Machine-learning estimates, not calculations

With ML-estimated r²SCAN+rVV10, we obtain for Au(001) on TiAl-ended Ti3AlC(111) (antiperovskite structure) (remark: this method has passed no lab check, and failed one on pairs that react) a work of separation of 3.9 J/m².

Calculations on tetragonal PaAs₂(001)/orthorhombic CuTe(001) with ML-estimated r²SCAN+rVV10 yield a work of separation of 0.6 J/m².

With ML-estimated r²SCAN+rVV10, we obtain for orthorhombic ScGe(010)/hexagonal Ru(0001) a work of separation of 3.3 J/m².

Calculations on trigonal NiTe₂(0001)/cubic Ag₂MoO₄(111) with ML-estimated r²SCAN+rVV10 (remark: this method failed a lab check: work of separation) yield a work of separation of 0.6 J/m².

With ML-estimated r²SCAN+rVV10, we obtain for rhombohedral PtTe(0001)/hexagonal PtSb(101̄1) a work of separation of 1.1 J/m².

With ML-estimated r²SCAN+rVV10, we obtain for Im-3m Cr(100) on Fd-3m Si(110) (remark: this method failed a lab check: work of separation) a work of separation of 3.1 J/m².

Calculations on orthorhombic SrNbO₃(101)/cubic LiAlSi(100) with ML-estimated r²SCAN+rVV10 (remark: this method failed a lab check: work of separation) yield a work of separation of 2.2 J/m².

Calculations on Im-3m Li(110) on I4/mmm Dy2O2Te(103) with ML-estimated r²SCAN+rVV10 (remark: this method failed a lab check: work of separation) yield a work of separation of 1.3 J/m².

Calculations on trigonal PtSe₂(0001)/cubic Rh(110) with ML-estimated r²SCAN+rVV10 yield a work of separation of 1.9 J/m².

With ML-estimated r²SCAN+rVV10, we obtain for rhombohedral Ti₅Al₂C₃(0001)/hexagonal Zn(0001) a work of separation of 3.1 J/m².

Calculations on tetragonal ScVO₄(101)/orthorhombic Si₂N₂O(110) with ML-estimated r²SCAN+rVV10 yield a work of separation of 1.6 J/m².

With ML-estimated r²SCAN+rVV10, we obtain for I41/a HfGeO4(001) on Pnma PbBr2(100) a work of separation of 0.4 J/m².

With ML-estimated r²SCAN+rVV10, we obtain for tetragonal Mo₂B(101)/tetragonal WB(001) a work of separation of 4.7 J/m².

Calculations on tetragonal NbP(001)/cubic Co₂FeAl(100) with ML-estimated r²SCAN+rVV10 yield a work of separation of 4.4 J/m².

Calculations on cubic AlSb(110)/cubic La₂Zr₂O₇(110) with ML-estimated r²SCAN+rVV10 yield a work of separation of 0.8 J/m².

With ML-estimated r²SCAN+rVV10, we obtain for La(111) on MoB2(10−14) (rhombohedral MoB2 structure) (remark: this method has passed no lab check, and failed one on pairs that react) a work of separation of 3.2 J/m².